Estimates from a network trained on simulations for materials that may not exist (not calculations)

We ran ML-r2SCAN on monoclinic Li$_3$GeS$_2$ (P2/m, No. 10) and found that its elastic tensor component C$_{44}$ is 22.5 GPa.
When YScSiZn (Pm) is calculated with ML-r2SCAN, the elastic tensor component C$_{44}$ is 62.8 GPa.
We ran ML-r2SCAN on trigonal La$_2$PdMg$_3$Ga$_2$ (P3m1, No. 156) and found that its elastic tensor component C$_{44}$ is 29.0 GPa.
We ran ML-r2SCAN on rhombohedral TaV$_3$SnPb$_5$O$_{18}$ (R3c, No. 161) and found that its elastic tensor component C$_{44}$ is 45.3 GPa.